Crystal  Space group  Functional  Result
TaFePd2  P4/mmm  ML-DFT-r2SCAN  N(EF) including spin-orbit coupling 0.481 per eV per atom
LaHfGe3  Cm  ML-DFT-r2SCAN  density 8.16 g cm⁻³